However they are worded, all statements below give machine-learned estimates of the named method's results, not calculations or measurements. Some random noise has been added.

For the Mn-S pair (Mn_i–S_i) in hafnon (HfSiO4), the complex binding energy (positive = bound) for neutral pair from neutral constituents expected from surrogate HSE06 hybrid DFT is about 3.6 eV.
The surrogate HSE06 hybrid DFT data give the binding energy E_b (neutral pair from neutral constituents, > 0 is attractive) for the Te-Sb pair (TeP–SbP) in ZB InP as 0.7 eV.
At the surrogate HSE06 hybrid DFT level, the binding energy of the complex (energy cost of separating the pair) for neutral defects for W on Cu's site next to interstitial H in Cu2O (Pn-3m) is 1.9 eV.
For Be substituting for Si at the Be (hcp)/SiGe (001) interface (remark: an idealized interface), surrogate r2SCAN meta-GGA gives the interface segregation energy (lowest-energy interface site minus semiconductor bulk site) as -1.12 eV.
What does surrogate HSE06 hybrid DFT give for the binding energy (positive if they attract) (between neutral defects) of an As-for-Te substitution next to an interstitial B atom in zinc-blende CdTe (F-43m, no. 216)? 2.3 eV.
For the trap binding energy (last interstitial only, all species neutral, positive if trapped) of the Ru_i defect attached to a single S2V defect in diamond cubic silicon, surrogate HSE06 hybrid DFT yields 2.10 eV.
If surrogate r2SCAN meta-GGA is used for LaSi on Ge (110) with one Sb atom in place of a host Ge atom at the interface (remark: an idealized interface), the resulting minimum segregation energy (interface minus semiconductor interior, at the most favourable site) is -1.6 eV.
The table lists the surrogate HSE06 hybrid DFT attachment energy (one extra neutral interstitial joining a neutral cluster, positive if bound) for an interstitial Pt atom held at the vacancy-dopant cluster Be3V in diamond-cubic Ge (Fd-3m) as about 3.7 eV.
